Estimates, from a fitted model

Columns: ML-estimated linear thermal expansivity [×10⁻⁶ K⁻¹]; ML-estimated polycrystalline bulk modulus [GPa]; ML-estimated Youngs modulus [GPa]; ML-estimated T_m [K]
GaCoO3 is 8.4 221 270 1800
BaH5ClO3 is 25.1 29.2 38 710
C4SiTl4 is 14.0 49.7 61 810
Rb2SnS3 is 25.5 17.9 20 960
VO1.7Te0.3 is 12.9 75 90 1400
Cu2Ga0.02Ge0.98Se3 is 9.5 51 58 980
Nb2In3I10Br9 is 28.8 11.5 17 570
LuBS3 is 8.7 67 80 1400
Sr2PtO3 is 9.8 117 150 2100
W0.8Hf0.2 is 5.1 264 300 3300
CaNdNiF4 is 13.8 76 90 1400
Al3FeGeNO9 is 4.5 118 130 1500
V2Mo3Se6S2 is 10.0 67 100 1400
Zn0.09Co0.91O [Fm-3m] is 12.7 180 170 1800
AuC4GaTi6 is 9.5 183 270 2200
Ca0.98Fe0.02O is 12.8 116 190 2700
Ba3O4 is 16.0 69 72 1600
NiMoS3 is 12.0 65 100 1300
HoCd3B4Rh4 is 10.1 163 190 1500
Lu2MnFeO6 is 8.7 175 200 2000
Ti2AlC0.56N0.44 is 8.1 154 290 2300
Sr3N2 is 15.6 61 69 1500
Bi4B11 is 7.8 88 150 1400
InS2 is 10.4 52 60 1100
Lu1.85Yb0.15SiO5 is 5.7 136 180 2300
IrBi3 is 10.6 80 80 970
Ta0.3Rh0.7 is 7.9 270 330 2200
SmRh2B2C is 7.2 199 170 2000
CrPd is 11.6 159 210 1900
Cr0.25V0.75 is 8.3 177 120 2000
NaYb(WO4)2 is 9.8 118 140 1700
Hf(SO4)2 is 9.5 88 120 1100